These calculated values have been blurred a little, so none is exact

[approximate HSE06] polar orthorhombic HfO2, complex of Al in place of one Hf atom and an O vacancy: +1/0 thermodynamic level below the CBM = 2 eV
[approximate HSE06] 4H-SiC, Mg on the Si site beside B in place of one C atom (remark: B_C–Mg_Si(+3) can rearrange into a lower defect; B_C–Mg_Si can rearrange into a lower defect): transition level above valence band (+3/-1) = 0.47 eV